Surrogate-model predictions

surrogate HSE gives vanadium at an interstitial site complexed with a chlorine atom occupying a nitrogen lattice site in gallium nitride (GaN) a binding energy (positive if they attract) (Cl_N(0) + vanadium_i(+1) → Cl_N–vanadium_i(+1)) of 0.75 eV.